# Surrogate-model predictions for possibly hypothetical materials (not first-principles results)

Y5Sn3 contact on AlN(10-10); ML-r2SCAN meta-GGA; interfacial energy 1.46 J/m^2
ScRh3 contact on ZnO(000-1); ML-r2SCAN meta-GGA; interfacial energy -1.79 J/m^2
HfRh3 contact on 6H-SiC(0001); ML-r2SCAN meta-GGA; interfacial energy 0.90 J/m^2
TiGa3 on 4H-SiC(0001); ML-r2SCAN meta-GGA; interfacial energy 1.52 J/m^2
Er5Si3 on Si(110), with segregated Y; ML-r2SCAN meta-GGA; interfacial energy 0.12 J/m^2
LaCu2 contact on GaN(000-1); ML-r2SCAN meta-GGA; interfacial energy 0.37 J/m^2
LaSi on diamond(111); ML-r2SCAN meta-GGA; interfacial energy 3.02 J/m^2
WB contact on GaN(10-10); ML-r2SCAN meta-GGA; interfacial energy 2.33 J/m^2
VGe2 contact on ZnSe(110); ML-r2SCAN meta-GGA; interfacial energy 1.12 J/m^2
PdCu on ZnS(001); ML-r2SCAN meta-GGA; interfacial energy 0.96 J/m^2
AuPb2 contact on Si(110); ML-r2SCAN meta-GGA; interfacial energy 0.78 J/m^2
TaRu contact on Ge(110); ML-r2SCAN meta-GGA; interfacial energy 0.38 J/m^2